Neural-network predictions for possibly hypothetical materials (not first-principles results).

Compound	Method	Remark	Barrier height Φ$_{Bn}$ [eV]
Na$_{3}$AsS$_{4}$(100) (Pmn2$_{1}$) covered by TmMg(100) (Pm$\bar{3}$m)	ML-r²SCAN+rVV10 with HSE06 band edges	this method failed a lab check; 4f levels left out	0.71
LiBr(100) (Fm$\bar{3}$m) covered by Re(10$\bar{1}$0) (P6$_{3}$/mmc)	ML-r²SCAN+rVV10 with HSE06 band edges	this method failed a lab check	2.78
La$_{2}$Zr$_{2}$O$_{7}$(110) (Fd$\bar{3}$m) covered by W$_{2}$C(101) (Pbcn)	ML-r²SCAN+rVV10 with HSE06 band edges	this method failed a lab check	1.65
NdBO$_{3}$(100) (Pnma) covered by LaMg$_{3}$(111) (Fm$\bar{3}$m)	ML-r²SCAN+rVV10 with HSE06 band edges	this method failed a lab check; 4f levels left out	1.59